{"formula": "SiScTiOxNy glass (Si:Sc:Ti = 62:25:13, O:N = 64:36)", "xc": "ML-r2SCAN meta-GGA", "remark": "a learned potential made the glass", "formation energy [eV per atom]": -2.38}
{"formula": "SnGd₂Se₄(102) surface", "sg": "P2₁", "xc": "ML-r2SCAN meta-GGA", "valence band maximum below the vacuum level [eV]": 5.02}
{"formula": "Fm-3m CaS(100) on Fm-3m NdN(100)", "xc": "ML-r2SCAN+rVV10 with HSE06 band edges", "remark": "4f levels left out", "barrier height for holes going from the film to the substrate [eV]": -1.55}
{"formula": "As₂NbCu", "sg": "P4/mmm", "xc": "ML-r2SCAN meta-GGA", "rigidity modulus [GPa]": 61}
{"formula": "Mo with Sc in solid solution (850 K)", "xc": "ML-r2SCAN meta-GGA", "grain boundary segregation free energy [eV]": -0.48}
{"formula": "GaAgSr₆", "sg": "I4/mmm", "xc": "ML-r2SCAN meta-GGA", "intrinsic resistivity at 300 K [μΩ-cm]": 38.9}
{"formula": "Mg2AcAsN4", "sg": "I-4", "case": "Zr on Ac's site", "xc": "ML-DD-RSH-CAM", "remark": "further charges may be stable", "E(1+/0) - E_VBM [eV]": 3.45}
{"formula": "amorphous Zr75B25 oxynitride with 26% N", "xc": "ML-r2SCAN+rVV10", "remark": "a learned potential made the glass", "material density [g/cm^3]": 4.97}
{"formula": "crystalline Mo₃V on top of a-HfO₂", "xc": "ML-r2SCAN meta-GGA", "remark": "a learned potential made the glass; this method failed a lab check", "EWF [eV]": 3.94}
{"formula": "Co (cobalt)", "sg": "P6₃/mmc", "case": "dilute solid solution of iridium", "xc": "ML-r2SCAN meta-GGA", "solution energy E_sol (elemental solute reference) [eV]": 0.14}
{"formula": "GeTe₂Pd₃S₆", "sg": "P2₁/m", "xc": "ML-r2SCAN+rVV10", "average linear thermal expansion coefficient at 300 K [ppm/K]": 9.7}
{"formula": "AlZnCaLiO₄", "sg": "I4̄", "xc": "ML-r2SCAN meta-GGA", "r2SCAN high-frequency relative permittivity": 3.21}